| Compound | Symmetry | Case | Functional | Heat-capacity-weighted anharmonic linewidth-to-frequency ratio in percent |
|---|---|---|---|---|
| ScAl5Mo2O13 | Cmcm | at 300 K | ML-r²SCAN | 1.36 |